Surrogate-model predictions for real and hypothetical materials (not first-principles results)

ML-r2SCAN run on Ti5CCl8 (C2/m) finished: bulk modulus = 32.1 GPa
ML-r2SCAN run on CuMn2Pd4Sb9Y4 (P-4m2) finished: plasma frequency = 3.74 eV
ML-r2SCAN+U run on O48SbSr7W16 (P1), absolute temperature 300 K finished: isotopically pure lattice thermal conductivity = 2.55 W/(m K)
ML-r2SCAN run on AlGdRuTi (F-43m) finished: bulk modulus = 122 GPa
ML-r2SCAN run on CsO3Sb (Pn-3) finished: estimated band gap = 2.58 eV
ML-r2SCAN+rVV10 run on AsS3Sc (P2_1/c) finished: mean electron effective mass = 0.88 m_e
ML-HSE06 on a learned potential's paths run on Mn8Se18Si2Zr3 (Pbam), Mn vacancy migration, ion charge: 3, path: the easiest finished: migration barrier = 0.81 eV
ML-r2SCAN run on Ba3In5 (Cmcm), neutral point defect Va_Ba, Ba-rich chemical potentials finished: formation energy = 2.22 eV
an ML model of a dielectric-dependent hybrid + spin-orbit coupling run on β-Al0.5In0.25Ga1.25O3/β-Ga1.5Al0.5O3, (001) orientation, at the in-plane lattice constant of β-Al0.75Ga1.25O3 (remark: this method failed a lab check) finished: electron barrier from the first layer into the second = 0.26 eV
ML-r2SCAN with HSE06 band edges run on Ba2MgO6W (I4/m), point defect Va_Mg, in the growth limit that most favours this defect (remark: further charges may be stable) finished: formation energy with Fermi level in mid gap = 1.23 eV
ML-r2SCAN+rVV10 run on film of BaF2(111) [Fm-3m] on Ar(111) [Fm-3m] (remark: this method failed a lab check) finished: work of separation = 0.12 J/m²
ML-r2SCAN+rVV10 run on IrSi(010) with a Sb(0001) overlayer (remark: this method failed a lab check) finished: work of separation = 1.35 J/m²